These calculated values have been blurred a little, so none is exact.

The value we adopt for the approximate r2SCAN+rVV10 with HSE06 band edges conduction-band offset (MoSi2N4 minus PtTe2) of a MoSi2N4/PtTe2 van der Waals heterostructure is 0.21 eV.
The table lists the approximate r2SCAN+rVV10 with HSE06 band edges conduction-band offset (SnSe minus BiOI) for a SnSe/BiOI van der Waals heterostructure (remark: unreliable, as it has next to no gap) as about 1.50 eV.
For reference, the approximate r2SCAN+rVV10 with HSE06 band edges conduction-band offset (phosphorene minus MgAl2S4) for a phosphorene/MgAl2S4 van der Waals heterostructure is about -1.1 eV.
In approximate r2SCAN+rVV10 with HSE06 band edges, the conduction-band offset (ZrNCl minus PtSe2) associated with a ZrNCl/PtSe2 van der Waals heterostructure is about -0.49 eV.
Turning to a HfSeS/MoTe2 van der Waals heterostructure, the approximate r2SCAN+rVV10 with HSE06 band edges conduction-band offset (HfSeS minus MoTe2) amounts to about -1.00 eV.
Approximate r2SCAN+rVV10 with HSE06 band edges conduction-band offset (MoSTe minus WTeSe) for a MoSTe/WTeSe van der Waals heterostructure: 0.88 eV.
Using approximate r2SCAN+rVV10 with HSE06 band edges, we find that the conduction-band offset (Sb2Te2Se minus MoS2) for a Sb2Te2Se/MoS2 van der Waals heterostructure is -0.47 eV.
The approximate r2SCAN+rVV10 with HSE06 band edges functional places the conduction-band offset (PtO2 minus WSi2N4) for a PtO2/WSi2N4 van der Waals heterostructure at about -1.4 eV.
For a system consisting of a WS2/PdSe2 van der Waals heterostructure, the approximate r2SCAN+rVV10 with HSE06 band edges conduction-band offset (WS2 minus PdSe2) is about 0.2 eV.
As for a Mo0.25W0.75S2/ZrSeS van der Waals heterostructure, the conduction-band offset (Mo0.25W0.75S2 minus ZrSeS) with approximate r2SCAN+rVV10 with HSE06 band edges comes out at about 0.8 eV.
In this work, the conduction-band offset (GeH minus BiTeI) for a GeH/BiTeI van der Waals heterostructure (remark: unreliable, as it has next to no gap) at the approximate r2SCAN+rVV10 with HSE06 band edges level is about 1.96 eV.
The value we adopt for the approximate r2SCAN+rVV10 with HSE06 band edges conduction-band offset (WTeSe minus PbFI) of a WTeSe/PbFI van der Waals heterostructure is about 0.43 eV.
Approximate r2SCAN+rVV10 with HSE06 band edges | GaSe on GaGeTe | conduction-band offset (GaSe minus GaGeTe) | about 0.1 eV
If approximate r2SCAN+rVV10 with HSE06 band edges is used for a Mo0.25W0.75Te2/WTeSe van der Waals heterostructure, the resulting conduction-band offset (Mo0.25W0.75Te2 minus WTeSe) is 0.37 eV.
Next is MoS2 on PbI2, where approximate r2SCAN+rVV10 with HSE06 band edges puts the conduction-band offset (MoS2 minus PbI2) at about 0.11 eV.
